compound, symmetry, method, minimum plasma frequency [eV]
ThPtAl6, P4/mmm, ML-r²SCAN, 3.35
Tm₅Nb₂In₄, Pbam, ML-r²SCAN, 1.50
Zr₄Co₇Si₆, I4/mmm, ML-r²SCAN, 1.59
BaLaY₄Cu₂, I4/mcm, ML-r²SCAN, 1.63
Y₁₅SnTe₁₄S₃, C2/m, ML-r²SCAN+rVV10, 1.49
Sc3Ru2Ge3, P63/mcm, ML-r²SCAN, 1.72
CaPtB₅, P4/mmm, ML-r²SCAN, 2.64
MgAu4ZnGa2, P4/mmm, ML-r²SCAN, 7.82
Ta₅V₅Sn₄C₃N₃, P3̄m1, ML-r²SCAN, 1.74
Zr2CoAl3, P63/mmc, ML-r²SCAN, 2.14
Mn₄Zn₅CoAg₂Ir₄, I4̄m2, ML-r²SCAN, 2.65
Ba4AgTe3, Pmmm, ML-r²SCAN+rVV10, 1.31
Er3Mn2Nb4Hg6, Imm2, ML-r²SCAN, 1.31
Ca5GaP, Pmmm, ML-r²SCAN, 1.23
YPt₂Hf₂, I4/mmm, ML-r²SCAN, 3.68
Sc₂AuAgMg₄, Amm2, ML-r²SCAN, 3.19
LiNi₄AuO₆F₉, C2/c, ML-r²SCAN+U, 0.25
Pd₂AuSn, I4/mmm, ML-r²SCAN, 6.28
ZrPt₂Hf₂, I4/mmm, ML-r²SCAN, 3.46
LaPdAgGa, R3m, ML-r²SCAN, 3.22
Al₉HgRu₆Au₂, R3m, ML-r²SCAN, 2.95
In3Ta2O6, C2/m, ML-r²SCAN, 0.67
Eu2BeP2, Cmc21, ML-r²SCAN, 0.45
Ba₂RuS₄, I4/mmm, ML-r²SCAN, 0.27